Surrogate-model predictions

diamond cubic Si in Fd-3m, Pd on Si's site next to interstitial Mn / ML-predicted HSE06 / binding energy (positive if bound) for p-type limit, EF = Ev 0.52 eV
ferroelectric orthorhombic HfO2, Sr–Lu complex (Sr_Hf–Lu_Hf) / surrogate HSE06 (remark: shallow levels aren't counted) / (0/+1) charge transition level above the VBM 0.58 eV
4H-SiC in No. 186, N–Cl complex (N_i–Cl_C) / ML-predicted HSE06 / binding energy (positive if bound) for Cl_C[+2] + N_i[-1] ⇌ (Cl_C-N_i)[+1] 2.05 eV
α-quartz SiO2, Zr–Be complex (Zr_Si–Be_Si) / ML-predicted HSE06 / binding energy (positive if bound) for neutral defects 1.2 eV
bixbyite In2O3 in No. 206, Si–As complex (Si_In–As_In) / ML-HSE06 / binding energy (positive if bound) for As_In[0] + Si_In[+1] ⇌ (As_In-Si_In)[+1] 0.64 eV
monoclinic ZrO2 in P21/c, As on Zr's site next to Ge on Zr's site / estimated HSE06 / binding energy (positive if bound) for neutral defects 0.33 eV
wurtzite GaN in P63mc, Sn on Ga's site next to interstitial N / surrogate HSE06 / binding energy (positive if bound) for Sn_Ga[+1] + N_i[+1] ⇌ (Sn_Ga-N_i)[+2] -0.98 eV
alpha-Al2O3 in R-3c, Li on Al's site next to interstitial H / ML-estimated HSE06 (remark: shallow levels aren't counted) / (-3/-1) charge transition level above the VBM 6.66 eV